formula & space group & system & theory & remark & result \\
\hline
rhombohedral F$_{28}$Li$_{3}$Lu$_{8}$Na & R-3m & - & ML-r2SCAN & - & mean electron effective mass 0.6 m_e \\
monoclinic BaMgO$_{4}$Pt & Cm & - & ML-r2SCAN+rVV10 & - & formation energy -2.1 eV/atom \\
amorphous As10Se90 & - & - & an ML model of a learned potential & - & density 4.1 g/cm³ \\
Ge3SiO8 & P3221 & O vacancy & ML-DD-RSH-CAM & further charges may be stable & transition level above valence band (0/-1) 7.8 eV \\